Estimates, from a fitted model

Product: In3Sc5O12
ML-estimated index of refraction: 2.00
It is known that CdGeN2 has an ML-estimated refractive index of 2.39.